Values estimated by a neural network for possibly hypothetical materials (not calculations):

According to ML-r2SCAN0, monoclinic Ca(BrO3)2·H2O (P21/c) has a static dielectric constant of 5.99.
At the ML-DFT (r2SCAN) level, triclinic C10H26O6P2Sn (P-1) shows a static dielectric constant of 4.13.
At the ML-r2SCAN+rVV10 and HSE06 level, hexagonal sodium zinc selenide (Na6ZnSe4) (P63mc) shows a static dielectric constant of 8.0.
According to ML-DFT (r2SCAN), monoclinic potassium actinium oxide (KAcO2) (C2/c) has a static dielectric constant of 18.0.
According to ML-DFT (r2SCAN), hexagonal barium rhodium tantalum oxide (Ba2RhTaO6) (P63/mmc) has a static dielectric constant of 22.3.
At the ML-DFT (r2SCAN) level, trigonal strontium niobium oxide (Sr5Nb4O15) (P-3c1) shows a static dielectric constant of 60.7.
According to ML-DFT (r2SCAN), monoclinic CsH12Li2N6Na3 (Cm) has a static dielectric constant of 7.0.
At the ML-r2SCANh level, ZnIn2SiP4 (I-42m) shows a static dielectric constant of 11.5.
At the ML-DFT (r2SCAN) level, rhombohedral barium magnesium iron oxide (BaMgFe4O8) (R3) shows a static dielectric constant of 15.1.
At the ML-r2SCAN and r2SCAN+rVV10 level, triclinic C22H26F4I2N4O2 (P-1) shows a static dielectric constant of 3.97.
At the ML-hybrid DFT (HSE06) level, triclinic potassium lithium tantalum oxide (K7Li7Ta2O12) (P1) shows a static dielectric constant of 10.5.
At the ML-r2SCAN+U and HSE06 level, SrCoSn2F12 (C2/c) shows a static dielectric constant of 6.02.
At the ML-r2SCAN+U and HSE06 level, trigonal O16Si4Ti3Zr (P-3m1) shows a static dielectric constant of 16.2.
At the ML-r2SCAN and r2SCAN+rVV10 level, triclinic C2H5KN3O3PS2 (P-1) shows a static dielectric constant of 4.92.
According to ML-r2SCANh, cubic indium aluminum phosphide (InAl3P4) (P-43m) has a static dielectric constant of 9.9.
At the ML-r2SCANh level, Nd2Tb4O8(O2) (R-3) shows a static dielectric constant of 13.0.
According to ML-DFT (r2SCAN), trigonal lanthanum magnesium oxide (LaMg7O16) (P3) has a static dielectric constant of 10.1.
At the ML-r2SCAN and r2SCAN+rVV10 level, rhombohedral NaBS2 (sodium metathioborate) (R-3c) shows a static dielectric constant of 7.9.
According to ML-DFT (r2SCAN), orthorhombic potassium gadolinium phosphide (K3GdP2) (Ibam) has a static dielectric constant of 11.3.
According to ML-DFT (r2SCAN), K5Zr2F13 (C2/m) has a static dielectric constant of 7.1.
At the ML-r2SCANh level, orthorhombic LaScO3 (lanthanum scandate) (Pnma) shows a static dielectric constant of 28.2.
According to ML-r2SCANh, trigonal indium yttrium phosphide (In2YP3) (P3m1) has a static dielectric constant of 14.7.
According to ML-r2SCAN, with HSE06's ε∞, rhombohedral magnesium chromium tin oxide (MgCr2SnO6) (R3) has a static dielectric constant of 10.7.
At the ML-r2SCAN+U and HSE06 level, orthorhombic manganese iron molybdenum oxide (Mn2FeMoO6) (Pna21) shows a static dielectric constant of 25.8.
At the ML-DFT (r2SCAN) level, NaLiSc2Te4 (P3m1) shows a static dielectric constant of 19.7.
According to ML-DFT (r2SCAN), monoclinic indium aluminum telluride (InAl3Te6) (Pm) has a static dielectric constant of 10.4.
At the ML-DFT (r2SCAN) level, tetragonal O17P3Sc3Sr4Zn (I41/a) shows a static dielectric constant of 15.2.
According to ML-DFT (r2SCAN), monoclinic BF3OSr (P21/c) has a static dielectric constant of 7.7.
According to ML-r2SCAN and r2SCAN+rVV10, triclinic Ca6SeTe5 (P-1) has a static dielectric constant of 11.6.
According to ML-r2SCAN and HSE06, KFe2S3 (Cmcm) has a static dielectric constant of 10.2.
According to ML-DFT (r2SCAN), rhombohedral ILaLi2O6 (R-3) has a static dielectric constant of 15.1.
According to ML-r2SCAN+U, with HSE06's ε∞, tetragonal As2Mg4O (I4/mmm) has a static dielectric constant of 28.9.